{"compound": "CaGe3Te4", "space_group": "Pm, no. 6", "method": "ML-r2SCAN+rVV10", "average electron effective mass [mₑ]": 0.24}
{"compound": "Y3Sb/a-ZrO2 stack, with 2 interfacial O atoms per nm²", "method": "ML-DFT-r2SCAN", "remark": "a learned potential made the glass", "work of adhesion Wad for rigid separation [J/m2]": 4.3}
{"compound": "Fe16Sn2O9F32", "space_group": "Pm, no. 6", "method": "ML-r2SCAN+U", "effective hole mass [mₑ]": 18}
{"compound": "D03 FeCo3(110) slab", "method": "ML-RPBE", "O adsorption energy (RPBE) [eV]": -0.3}
{"compound": "Zn2Ge2BrF7", "space_group": "P-1, no. 2", "method": "ML-DFT-r2SCAN", "elastic shear modulus [GPa]": 10}
{"compound": "K2HgO2", "space_group": "I4/mmm, no. 139", "system": "O interstitial", "method": "ML-DFT-HSE06", "remark": "further charges may be stable", "(0/+) CTL above the VBM [eV]": 0.2}
{"compound": "TiVGe", "space_group": "P4/nmm", "system": "Ti and V on each other's sites, charge: 0", "method": "ML-DFT-r2SCAN", "total energy change on exchanging the positions of two nearby atoms [eV]": 0.7}
{"compound": "Ca4LaY3O10", "space_group": "Pm", "method": "ML-r2SCAN+rVV10", "formation energy from the elements [eV/atom]": -3.6}
{"compound": "Sc3CrPd12", "space_group": "P2_1/m, no. 11", "method": "ML-DFT-r2SCAN", "formation energy from the elements [eV/atom]": -0.7}
{"compound": "nickel subsulfide (21-31) (R32)/gallium nitride (11-20) (P6_3mc) stack, lattice match 4", "method": "ML-r2SCAN+rVV10 with HSE06 band edges", "remark": "this method failed a lab check", "electron barrier height [eV]": 1.3}
{"compound": "lead tungstate (001) covered by rhodium(111)", "method": "ML-r2SCAN+rVV10 with HSE06 band edges", "electron barrier height [eV]": 1.8}
{"compound": "Zr0.68Nb0.32 metallic glass", "method": "ML-DFT-r2SCAN", "remark": "a learned potential made the glass", "mass per unit volume [g cm⁻³]": 7.0}
{"compound": "Al3Cr3N", "space_group": "Fd-3m, no. 227", "system": "vacancy-mediated N self-diffusion, path: the easiest", "method": "ML-r2SCAN on a learned potential's paths", "activation energy for migration [eV]": 3.0}
{"compound": "Tl2Ir(SO4)2·6H2O", "space_group": "P21/c", "method": "ML-r2SCAN+U", "average electron effective mass [mₑ]": 21}
{"compound": "K2Pd2Hg(01-15) slab", "space_group": "R-3m, no. 166", "method": "ML-DFT-r2SCAN", "adsorption energy of CH3 calculated with the r²SCAN functional [eV]": 0.7}
{"compound": "Ba3Sr2Sn4O13", "space_group": "P4/mmm", "system": "Ba and Sr on each other's sites, charge: 0", "method": "ML-DFT-r2SCAN", "total energy change on exchanging the positions of two nearby atoms [eV]": 0.1}